The (20-21) facet of SrNi3Ga2 [P6/mmm] was studied in an ML model of the study of adsorption in HSE06 (starting from r2SCAN's structures), where its adsorption energy of S by HSE06 equals -2.43 eV.
Within ML-r2SCAN with HSE06 band edges, Cu(Mg) in magnesium metaphosphate [C2/c] (growth conditions giving the lowest defect formation energy) (remark: further charges may be stable) is found to have a formation energy with Fermi level in mid gap of 0.20 eV.